1. Mg<sub>3</sub>CaSe<sub>4</sub> (P-3m1), temperature: 300: ML-r2SCAN meta-GGA directionally averaged lattice thermal conductivity κ<sub>l</sub> at 300 K for a monoisotopic composition (Peierls–Boltzmann equation, r2SCAN) 5.8 W/m-K